Machine-learning estimates, not calculations

With surrogate r²SCAN+rVV10, we obtain for a Ca(111) coating on TiAl-ended antiperovskite-type Ti3AlC(001) (remark: this method has passed no lab check, and failed one on pairs that react) an ideal work of separation of 1.54 J m-2.
With surrogate r²SCAN+rVV10, we obtain for W(110) [Im-3m] on MoSi2(001) [I4/mmm] an ideal work of separation of 4.74 J m-2.
With surrogate r²SCAN+rVV10, we obtain for a Pt(001) coating on Fe2P-type Pd2Si(0001) (remark: this method has passed no lab check, and failed one on pairs that react) an ideal work of separation of 3.85 J m-2.
Calculations on Pd2B(101) [Pnnm] on MgAg(110) [Pm-3m] with surrogate r²SCAN+rVV10 yield an ideal work of separation of 2.58 J m-2.
With surrogate r²SCAN+rVV10, we obtain for Ni3S2(21-31) [R32] on ThSe2(101) [Pnma] (remark: this method failed a lab check: work of separation) an ideal work of separation of 0.5 J m-2.
With surrogate r²SCAN+rVV10, we obtain for Ta2Ni(110) [I4/mcm] on Sc2C(01-11) [P-3m1] an ideal work of separation of 3.48 J m-2.
Calculations on Li3Sb(111) [Fm-3m] on SrCaSn(100) [Pnma] with surrogate r²SCAN+rVV10 yield an ideal work of separation of 0.88 J m-2.
Calculations on SrSn(010) [Cmcm] on Pr2O2Te(101) [I4/mmm] with surrogate r²SCAN+rVV10 (remark: this method failed a lab check: work of separation) yield an ideal work of separation of 0.72 J m-2.
Calculations on Pm-3m LaSn3(110) on Cmc21 ZrGeTe4(010) with surrogate r²SCAN+rVV10 (remark: this method failed a lab check: work of separation) yield an ideal work of separation of 0.67 J m-2.
With surrogate r²SCAN+rVV10, we obtain for P63/mmc Ru(10-11) on Fm-3m Rb2S(111) (remark: this method failed a lab check: work of separation) an ideal work of separation of 0.99 J m-2.
Calculations on NiMnSb(100) [F-43m] on Rb2P3(111) [Fmmm] with surrogate r²SCAN+rVV10 (remark: this method failed a lab check: work of separation) yield an ideal work of separation of 1.49 J m-2.
With surrogate r²SCAN+rVV10, we obtain for PbCl2(100) [Pnma] on NaF(100) [Fm-3m] an ideal work of separation of 0.16 J m-2.
With surrogate r²SCAN+rVV10, we obtain for Si(100) [Fd-3m] on Ba2BiSbO6(01-12) [R-3] an ideal work of separation of 1.45 J m-2.
Calculations on Pm-3n Mo3Ga(111) on I-42d SiO2(110) with surrogate r²SCAN+rVV10 (remark: this method failed a lab check: work of separation) yield an ideal work of separation of 2.43 J m-2.
With surrogate r²SCAN+rVV10, we obtain for Ba2NF(01-12) [R-3m] on CaAgP(10-10) [P-62m] an ideal work of separation of 1.21 J m-2.
With surrogate r²SCAN+rVV10, we obtain for a Mg(0001) coating on FeB-type TiSi(001) (remark: this method has passed no lab check, and failed one on pairs that react) an ideal work of separation of 1.65 J m-2.